* Sr4Mg6Cd9Te4S15 (R-3), (10-11)-oriented surface, from the bulk band edges: ML-r²SCAN+rVV10 ionisation energy 5.50 eV
* Pd3Sb4O6F6 (I-43m), (100)-oriented surface, from the bulk band edges: ML-r²SCAN+U ionisation energy 6.51 eV
* magnesium metastannate (P-1), (001)-oriented surface, from the bulk band edges: ML-r2SCAN ionisation energy 7.27 eV
* In2SbP (I-42d), (102)-oriented surface, from the bulk band edges: ML-r2SCAN ionisation energy 4.99 eV
* Ba4P2O (I4/mmm), (301)-oriented surface, from the bulk band edges: ML-HSE06 ionisation energy 2.27 eV
* BaMoSbO6 (P312), (10-12)-oriented surface, from the bulk band edges: ML-HSE06 ionisation energy 5.98 eV
* BaRaCdAsP (Cmc21), (100) surface, from the bulk band edges: ML-HSE06 ionisation energy 3.53 eV
* NaLi3TiTeSe3 (P212121), (100) surface, from the bulk band edges: ML-HSE06 ionisation energy 5.77 eV
* CaSr3S4 (P4/mmm), (110) surface, from the bulk band edges: ML-HSE06 ionisation energy 5.22 eV
* bismuth oxide (P1), (30-1)-oriented surface, from the bulk band edges: ML-HSE06 ionisation energy 5.63 eV
* K2TiF5 (Pnma), (011)-oriented surface, from the bulk band edges: ML-HSE06 ionisation energy 3.70 eV
* iron(II,III) oxide (P2_1/m), (111)-oriented surface, from the bulk band edges: ML-r²SCAN+U ionisation energy 5.34 eV